{"formula": "ZrO2", "sg": "P21/c, monoclinic", "case": "hydrogen interstitial defect, in the growth environment that most promotes this defect", "xc": "ML-r²SCAN with HSE06 band edges", "remark": "further charges may be stable", "formation energy with Fermi level in mid gap [eV]": 0.73}
{"formula": "InGaSb2", "sg": "P-4m2, tetragonal", "case": "beryllium-on-indium substitution", "xc": "an ML model of the study of a defect (r²SCAN, against HSE06's band edges)", "remark": "further charges may be stable", "defect's formation energy in mid-gap, under the growth that favours it [eV]": 0.24}